# Approximate values from a learned model for materials that may not exist (not first-principles results)

1. Y3Pd4Al7 [#12]: ML-DFT (r2SCAN) minimum plasma frequency 2.40 eV
2. HfO2 [#14], Nb(Hf) center, under the most favorable growth conditions for the defect: ML-r2SCAN with HSE06 band edges (remark: further charges may be stable) E_form at the VBM (q = 0) 1.04 eV
3. IrSbSe [#198], N(Se) center: ML-r2SCAN with HSE06 band edges (remark: further charges may be stable) Ec − ε(+1/0) 1.47 eV
4. Zn(OLi)2 [P212121]: ML-DFT (r2SCAN) highest electromechanical coupling k² in the thickness-shear mode 1.6 %
5. Sr3Al2O6 [#155], absolute temperature 300 K: ML-DFT (r2SCAN) ρc_v 2.12 MJ/(m³ K)
6. BaSbSe2S [#160]: ML-DFT (r2SCAN) minimum plasma frequency 1.83 eV
7. LiTa2Fe [P4mm]: ML-DFT (r2SCAN) spectral reflectance R(λ) at 450 nm 52.6 %
8. Fe6Mo3RuPt4 [I-42m]: ML-DFT (r2SCAN) spectral reflectance R(λ) at 633 nm 62.1 %
9. BeCl2 [Ibam], Ga on Be's site: ML-hybrid DFT (HSE06) (remark: further charges may be stable) Ec − ε(0/-1) 3.66 eV
10. Y2GeTe4 [#166]: ML-r2SCAN+rVV10 and r2SCAN αh 1.27
11. CsZr5AgSnGe2 [Cmm2]: ML-DFT (r2SCAN) imaginary part of the interband dielectric function at 2 eV 14.1
12. SrAl2Cu9Ag [#12]: ML-DFT (r2SCAN) longitudinal speed of sound 4.62 km/s